Formula & Functional & Remark & Separation work [J/m^2] \\
\hline
R-3m PtCoO2(01-12) on Fm-3m SrF2(111) & ML-r²SCAN+rVV10 & this method failed a lab check & 0.8 \\